A Sr-on-Cr antisite (SrCr) in SrCrO2Br (No. 63) was studied in ML-r2SCAN with HSE06 band edges (remark: further charges may be stable), where its (−/0) defect level above the top of the valence band equals 1.47 eV.

Within ML-DD-RSH-CAM, Rb on S's site in Rb6GdPS13 (Cmc21) (remark: further charges may be stable) is found to have a (−/0) defect level above the top of the valence band of 2.66 eV.

A Sc monovacancy (VSc) in Li3Sc3TiSe8 (No. 166) was studied in ML-DD-RSH-CAM (remark: further charges may be stable), where its (−/0) defect level above the top of the valence band equals 0.37 eV.

Sb-site S (SSb) in HgGa4Sb4Te (No. 160) was studied in ML-r2SCAN+rVV10 with HSE06 band edges (remark: further charges may be stable), where its (−/0) defect level above the top of the valence band equals 0.62 eV.

Cd-site Pt (PtCd) in Cd2ZnTe2Se (No. 36) was studied in ML-r2SCAN with HSE06 band edges (remark: further charges may be stable), where its (−/0) defect level above the top of the valence band equals 1.06 eV.

Ba-site K (KBa) in BaAuSF (No. 67) was studied in ML-DD-RSH-CAM (remark: further charges may be stable), where its (−/0) defect level above the top of the valence band equals 0.06 eV.

Within ML-DD-RSH-CAM, Al on Sn's site in SrSnTeO6 (P312) (remark: further charges may be stable) is found to have a (−/0) defect level above the top of the valence band of 2.92 eV.

Hf-site Y (YHf) in trihafnium tetranitride (No. 220) was studied in ML-DFT-HSE06 (remark: further charges may be stable), where its (−/0) defect level above the top of the valence band equals 0.00 eV.

As-site O (OAs) in cadmium silicon diarsenide (No. 29) was studied in ML-r2SCAN with HSE06 band edges (remark: further charges may be stable), where its (−/0) defect level above the top of the valence band equals 0.85 eV.

N on Se's site in Rb3GePSe7 (P-1) was studied in ML-DFT-HSE06 (remark: further charges may be stable), where its (−/0) defect level above the top of the valence band equals 0.96 eV.

A Se monovacancy (VSe) in Sn2TeSe (No. 160) was studied in ML-r2SCAN+rVV10 with HSE06 band edges (remark: further charges may be stable), where its (−/0) defect level above the top of the valence band equals 0.03 eV.

A Cs-on-F antisite (CsF) in Cs3ZrF7 (No. 8) was studied in ML-DFT-HSE06 (remark: further charges may be stable), where its (−/0) defect level above the top of the valence band equals 7.46 eV.

Within ML-DFT-HSE06, Mn on Rh's site in Sr2RhTaO6 (I4/m) (remark: further charges may be stable) is found to have a (−/0) defect level above the top of the valence band of 1.76 eV.

Mg-site Li (LiMg) in SrMgSbF (No. 129) was studied in ML-r2SCAN with HSE06 band edges (remark: further charges may be stable), where its (−/0) defect level above the top of the valence band equals 0.03 eV.

Within ML-DFT-HSE06, a F interstitial (F_{i}) in NaIn2F7 (No. 65) (remark: further charges may be stable) is found to have a (−/0) defect level above the top of the valence band of 1.97 eV.

Within ML-r2SCAN with HSE06 band edges, F on O's site in SrMoO4 (P21/c) (remark: further charges may be stable) is found to have a (−/0) defect level above the top of the valence band of 5.29 eV.